Estimates for ideal, clean interfaces

When Fm-3m Cu(100) on P63/m LaBr3(10-10) is calculated with ML-predicted r²SCAN+rVV10 (remark: this method failed a lab check: work of separation), the work of separation per unit area is 0.45 J/m2.

When Fm-3m Rh2P(110) on F-43m BAs(110) is calculated with ML-predicted r²SCAN+rVV10 (remark: this method failed a lab check: work of separation), the work of separation per unit area is 2.07 J/m2.

We ran ML-predicted r²SCAN+rVV10 on Fd-3m LaRh2(111) on P6322 Ni3N(0001) and found that its work of separation per unit area is 3.39 J/m2.

When hexagonal PtSn(10-10)/orthorhombic Bi2GeO5(110) is calculated with ML-predicted r²SCAN+rVV10 (remark: this method failed a lab check: work of separation), the work of separation per unit area is 1.29 J/m2.

We ran ML-predicted r²SCAN+rVV10 on tetragonal NbGa3(001)/cubic gallium antimonide (100) (remark: this method failed a lab check: work of separation) and found that its work of separation per unit area is 1.74 J/m2.

When hexagonal Sc5Ge3(0001)/cubic silver bromide (100) is calculated with ML-predicted r²SCAN+rVV10 (remark: this method failed a lab check: work of separation), the work of separation per unit area is 2.03 J/m2.

When hexagonal erbium(10-10)/cubic cobalt aluminide (110) is calculated with ML-predicted r²SCAN+rVV10, the work of separation per unit area is 3.28 J/m2.

We ran ML-predicted r²SCAN+rVV10 on cubic ThRh3(100)/cubic SrHg(100) and found that its work of separation per unit area is 3.21 J/m2.